Calculated results with some random noise added

{"compound": "4H-carborundum", "space_group": "P6₃mc, no. 186", "system": "P-P pair (P_Si–P_C)", "method": "approximate HSE06 hybrid DFT", "association energy for P_C[+] + P_Si[+] → (P_C-P_Si)[2+] (energy cost of separating the pair) [eV]": -0.43}